formula & space group & case & functional & remark & result \\
\hline
MnSn$_2$HfO$_8$ & Cmmm & (100) facet & ML-r2SCAN+U & - & position of filled surface states above the valence band edge 0.303 eV \\
PdC & P3 & - & ML-r2SCAN+rVV10 & - & total magnetic moment per atom 0.000 μ_B/atom \\
KLi2MoCl8 & P31m & - & ML-r2SCAN+U+rVV10 shifted to the HSE06 gap & - & real refractive index (589 nm) 2.16 \\
AlZnHg$_2$PRu$_2$ & Cmm2 & - & ML-r2SCAN meta-GGA & - & resistivity–mean free path product along the worst axis 52 ×10⁻¹⁶ Ω m² \\
LaPdIn & P$\bar{6}$2m & - & ML-r2SCAN meta-GGA & - & T$_D$ 201 K \\
MnAu$_6$Ge & P4/mmm & - & ML-r2SCAN meta-GGA & - & relative change in magnetic moment per unit volumetric strain, (dM/M)/(dV/V) 0.19 \\
BaMgOSe & Cmcm & - & ML-r2SCAN + spin-orbit coupling & - & spin-splitting energy ΔE (CB) 0.0 meV \\
chalcopyrite BeGeAs$_2$ & - & $\mathrm{Al_{Ge}}$ & ML-HSE06 hybrid DFT & further charges may be stable & acceptor level (0/−1) below E$_c$ 1.27 eV \\